Estimates, from a fitted model

Exercise 4. Use the fact that the ML-estimated thermionic work function of HoSn2Sb2Br3Cl2 is 4.99 eV.

Importantly, the ML-estimated work function of AgTe<sub>2</sub> is 4.8 eV.